Formula; Symmetry; System; Theory; Remark; VBM depth below vacuum [eV]
ordered LiSn₀.₅Ge₀.₅S₂(001) surface; I4̄2m; -; ML-DFT-r2SCAN; -; 5.3
Ag₂AlF₅(001) surface; P2₁/c; -; ML-DFT-r2SCAN; -; 6.4
ordered Ba₀.₂₅Sr₁.₇₅InNbO₆(112̄0) surface; P3m1; -; ML-DFT-r2SCAN; -; 6.0
ZnSb₂O(PO₄)₂(130) surface; Ibam; -; ML-DFT-r2SCAN; -; 6.6
C₃H₇N₉O(101̄) surface; P2₁/c; -; ML-r2SCAN+rVV10; -; 6.3
selenium(VI) oxide (SeO₃); I4̄2d; (001) slab; ML-DFT-r2SCAN; -; 9.5
CsYCdTe₃(010) surface; Cmcm; -; ML-DFT-r2SCAN; -; 2.9
HgSc₂O₄(311) surface; Fd3̄m; -; ML-DFT-r2SCAN; -; 5.2
Ta₂SbO₆F(103) surface; Imma; -; ML-r2SCAN+rVV10; -; 6.9
CsLiTe(001) surface; Pmma; -; ML-r2SCAN+rVV10; -; 2.8
NaMg₂GaTe₄(001) surface; P1; -; ML-r2SCAN+rVV10; -; 5.6
AgFe₂InS₄(102) surface; I4̄2m; -; ML-r2SCAN+rVV10; -; 5.4
Al₅As₃Te₃(010) surface; Cm; -; ML-DFT-r2SCAN; -; 5.4
RbMgAgSnSe₄(100) surface; I4̄; -; ML-DFT-r2SCAN; -; 5.7
Be₃AlAsSe₃(110) surface; Pmn2₁; -; ML-DFT-r2SCAN; -; 5.9
MgF₃(011̄2) surface; R3̄c; -; ML-DFT-r2SCAN; -; 9.7
LaY₃Hf₂NbVN₁₀(010) surface; Amm2; -; ML-DFT-r2SCAN; -; 4.2
CaSe₂Te(101̄) surface; P2₁; -; ML-DFT-r2SCAN; -; 5.1
CsK₂Zr₆Cl₂₇(010) surface; P2/c; -; ML-r2SCAN+rVV10; -; 7.8
MgW₂Te₆·2H₂O(311) surface; C2/m; -; ML-r2SCAN+rVV10; -; 4.7
TiSnO3; P-31c; (0001) surface; ML-DFT-r2SCAN; -; 5.0
FeCrO₂(OH)₂(112̄0) surface; R3m; -; ML-r2SCAN+rVV10; -; 4.9
Ba₃Ho₂Sc₄Se₁₂(103̄) surface; P1̄; -; ML-r2SCAN+rVV10; 4f levels left out; 5.3
Na₆LaSb₃(0001) surface; R3̄m; -; ML-DFT-r2SCAN; -; 2.8